Output of a DFT surrogate for materials that may not exist (not calculations)

When the single-layer BiOI/ZrSiSe interface is calculated with ML-r2SCAN+rVV10 with HSE06 band edges (remark: this method failed a lab check), the Schottky barrier to the conduction band is 0.11 eV.
When a-Zn-Sc-Al-O (cation ratio Zn:Sc:Al = 68:25:7) is calculated with ML-r2SCAN+rVV10 (remark: a learned potential made the glass), the formation energy E_f is -2.31 eV/atom.
When intermetallic ZrMnIr (Imma) is calculated with ML-DFT-PBEsol, the shear modulus of elasticity is 99 GPa.
We ran ML-HSE06 + SOC on a Si0.78125Ge0.21875/Si0.78125Ge0.1875Sn0.03125 heterostructure grown on Ge0.90625Sn0.09375(110) (remark: this method failed a lab check) and found that its conduction-band edge of the second layer above that of the first layer is 0.06 eV.
When amorphous Sb88Ta12 oxynitride with 11% N is calculated with ML-DFT-r2SCAN (remark: a learned potential made the glass), the energy of formation is -1.68 eV/atom.
When intermetallic Hf3ZrPt (Cm) is calculated with ML-DFT-PBEsol, the intrinsic resistivity at 300 K is 89 μΩ-cm.
We ran ML-DFT-HSE06 on Y2MnGa2S7 (yttrium manganese gallium sulfide) (P1) and found that its electronic dielectric constant is 5.91.
We ran ML-DFT-HSE06 on Tm2Cr7N9 (thulium chromium nitride) (R-3) (remark: 4f levels left out) and found that its predicted band gap E_g is 2.35 eV.
We ran ML-DFT-r2SCAN on a (01-12)-oriented intermetallic Mn2NiZn3 surface (R-3m) and found that its work function Φ is 4.23 eV.
We ran ML-DFT-HSE06 on amorphous gallium-antimony-tellurium (21 at.% Ga, 51 at.% Sb and 28 at.% Te) (remark: a learned potential made the glass) and found that its predicted band gap E_g excluding band-tail states is 1.32 eV.
We ran ML-DFT-r2SCAN on a (11-20)-oriented intermetallic Nb2Fe3In surface (P63/mmc) and found that its surface energy σ is 2.07 J/m^2.
When intermetallic La2NiRh3Ga4 (P-4m2) is calculated with ML-DFT-r2SCAN, the shear modulus of elasticity is 25.0 GPa.
When the single-layer GeS/VTe2 interface is calculated with ML-r2SCAN+rVV10, the work per unit area to rigidly separate the interface is 0.32 J/m^2.
When AsON (P21/c) is calculated with ML-HSE06, on the structure from r2SCANh, the ε_∞ (HSE06) is 3.64.
We ran ML-r2SCAN+rVV10 on a neutral sulfur vacancy in Cd2 Ge2 K4 S7 Se1 (P-1) (under sulfur-rich conditions) and found that its E_form is 1.71 eV.
We ran ML-r2SCAN+rVV10 on tetragonal BaTiO3(100) on orthorhombic Si2N2O(100), fit 2 (remark: this method failed a lab check) and found that its work of separation W_sep is 2.10 J/m^2.
We ran ML-r2SCAN+rVV10 on a-Si-Ti-Li-O (cation ratio Si:Ti:Li = 53:30:17) (remark: a learned potential made the glass) and found that its Young's modulus (Y) is 71 GPa.
We ran ML-r2SCAN+rVV10 with HSE06 band edges on I-4 BPO4(100) on P63mc BeO(11-20) and found that its valence-band edge of the film above that of the substrate is -3.48 eV.
When B6 C1 Sc1 W6 (P3m1) is calculated with ML-DFT-r2SCAN, the intraband plasma frequency is 3.70 eV.
We ran ML-DFT-HSE06 on Li2 O4 S1 (Cmcm) and found that its electronic dielectric constant is 2.38.
When (H3O)4(ZnO4)2·9H2O (Cm) is calculated with ML-r2SCAN+rVV10, the hole effective mass is 20.3 mₑ.
We ran ML-DFT-r2SCAN on iridium-tungsten-platinum metallic glass (52 at.% Ir, 43 at.% W and 5 at.% Pt) (remark: a learned potential made the glass; the modulus is about 15% above a fully relaxed glass's) and found that its Young's modulus (Y) is 216 GPa.
We ran ML-DFT-r2SCAN on intermetallic RbCuSn3 (I4mm) and found that its ΔH_f is -0.13 eV/atom.
When Ti3Pt5 on Si(111) is calculated with ML-DFT-r2SCAN, the interface energy is 0.24 J/m^2.